ML-r2SCAN with hybrid band edges predicts that the 4H-SiC–a-Y0.7Si0.3O1.65 interface (remark: a learned potential made the glass; this method failed a lab check) has an electron barrier of 1.0 eV.
ML-r2SCAN+rVV10 predicts that silicon phosphorus zirconium germanium oxide glass (P/(Si+P+Zr+Ge) = 0.14, Zr/(Si+P+Zr+Ge) = 0.14, Ge/(Si+P+Zr+Ge) = 0.13) (remark: a learned potential made the glass) has a density of 2.8 g/cm³.
ML-r2SCAN+rVV10 with HSE06 band edges predicts that the cubic SrTe(100)/monoclinic BiVO4(010) heterojunction has a valence offset (film less substrate) of 2.5 eV.
ML-r2SCAN+rVV10 predicts that orthorhombic Cu2ZnSiS4(010) on a tetragonal BaHBr(001) substrate (remark: this method failed a lab check) has a work of separation of 0.3 J/m².
ML-HSE06 with spin-orbit coupling where it matters, over all directions gives LiZn2InS4 (space group Pmmn) an electron effective mass of 0.3 m_e.
ML-r2SCAN gives Au alloyed with Pb (T = 450 K) a free energy of segregation to grain boundaries of -0.5 eV.
ML-r2SCAN predicts that K6SeF12 (space group R-3) has a formation energy of -2.5 eV/atom.
ML-r2SCAN+rVV10 predicts that Te-Ge-Sb-S glass (32 at.% Ge, 16 at.% Sb and 16 at.% S, balance Te) (remark: a learned potential made the glass) has a density of 5.2 g/cm³.
ML-r2SCAN gives double perovskite Ca3TeO6(10-2) a surface energy of 1.3 J/m2.
ML-r2SCAN+rVV10 predicts that orthorhombic Cs2KInAs2(010) (space group Ibam) has a surface energy of 0.2 J/m2.
ML-r2SCAN+U predicts that the (0001) surface of YCrTeO6 (space group P-31c) has an ionization potential of 4.9 eV.
ML-r2SCAN with HSE06's shift predicts that tellurium germanium zinc oxide glass (Ge/(Te+Ge+Zn) = 0.28, Zn/(Te+Ge+Zn) = 0.16) (remark: a learned potential made the glass; this method failed a lab check) has an estimated Tauc gap of 3.8 eV.
ML-r2SCAN predicts that a crystalline ScZr/a-SiO2 gate stack (remark: a learned potential made the glass; this method failed a lab check) has an effective work function of 3.4 eV.
ML-r2SCAN predicts that orthorhombic ordered Si0.5Ge0.5Te (space group Pbca) has a mean linear thermal expansion at 300 K of 15 ppm/K.
ML-HSE06 gives Ni on K's site in K6Li3Al3Sb2As4 (space group Ibam) (remark: further charges may be stable) a transition level above valence band (0/-1) of 1.1 eV.
ML-r2SCAN gives the Si–Pd antisite pair in hexagonal Ca2PdSi3 (space group P6/mmm) (charge: 0) an energy to exchange two nearby atoms of 1.1 eV.
ML-PBEsol predicts that monoclinic VTi3B8 (space group Pm) has an estimated band gap of 0.0 eV.
ML-r2SCAN+rVV10 gives monolayer MoTe2 on Ta2Se a unrelaxed work of separation of 0.3 J/m².
ML-r2SCAN+rVV10 gives Fm-3m NaBr(100) on P21/m HfTe3(001) (remark: this method failed a lab check) a work of separation of 0.2 J/m².
ML-r2SCAN gives hexagonal Dy2InSe (space group P6_3/mmc) a formation energy of -1.3 eV/atom.
ML-HSE06 gives cubic GeS (space group P2_13) an estimated band gap of 2.3 eV.
ML-r2SCAN+rVV10 gives ZnOs3Au2Cl9O2F7 (space group Cm) a shear modulus of 12 GPa.
ML-r2SCAN gives Cu alloyed with N (T = 400 K) a free energy of segregation to grain boundaries of -0.7 eV.
ML-r2SCAN with HSE06 band edges gives the point defect Rh(P) in cubic GaP (space group F-43m) (at the defect's most favorable μ limit) (remark: further charges may be stable) a formation energy with Fermi level in mid gap of 2.3 eV.
ML-r2SCAN predicts that cubic GeAs4Se8 (space group F-43m) has an electronic permittivity by r2SCAN of 14.
ML-r2SCAN with HSE06's shift gives titanium hafnium zirconium oxide glass (Ti0.41Hf0.3Zr0.29O2) (remark: a learned potential made the glass; this method failed a lab check) an estimated Tauc gap of 4.3 eV.
ML-r2SCAN+rVV10 predicts that monolayer PbI2 on Cu(100) has a unrelaxed work of separation of 0.5 J/m².
ML-r2SCAN+rVV10 gives orthorhombic YNiSb (space group Pmmn) an estimated band gap of 0.0 eV.
ML-HSE06 gives orthorhombic MgZn2Te3(010) (space group Imm2) (from the bulk band edges) an ionization potential of 5.9 eV.
ML-r2SCAN gives Y on amorphous Al2O3 with 2 O/nm² between them (remark: a learned potential made the glass; this method failed a lab check) an effective work function of 3.4 eV.
an ML model of a dielectric-dependent hybrid with spin–orbit coupling predicts that LaGa0.75Sc0.25O3/KTaO3 on SrGeO3(001) (remark: this method failed a lab check) has a hole barrier from the first layer into the second of 0.3 eV.
ML-r2SCAN gives orthorhombic Mg2GaAsN4 (space group Pmn2_1) a static dielectric constant of 9.